ML-DFT-r2SCAN gives Sc3Ti3Cu3Ir3Ru2 in Fm-3m, cubic a cohesive energy E_c of 5.79 eV per atom.

ML-r2SCAN+rVV10 gives PdAuO2 in P2/m a cohesive energy E_c of 3.84 eV per atom.

ML-DFT-r2SCAN gives SbWGe2 in P2/m, monoclinic a cohesive energy E_c of 4.42 eV per atom.

ML-DFT-r2SCAN gives Hf3CdC2 in P63/mmc, hexagonal a cohesive energy E_c of 6.75 eV per atom.

ML-DFT-r2SCAN predicts that Sr6HfZrS10 in Fmmm has a cohesive energy E_c of 5.15 eV per atom.

ML-r2SCAN+rVV10 gives HgBr2 in P-3m1 a cohesive energy E_c of 1.78 eV per atom.

ML-r2SCAN+rVV10 gives CaHfSb2 in R-3m, rhombohedral a cohesive energy E_c of 4.57 eV per atom.

ML-r2SCAN+rVV10 predicts that C8H6N4OTe in P-1 has a cohesive energy E_c of 4.93 eV per atom.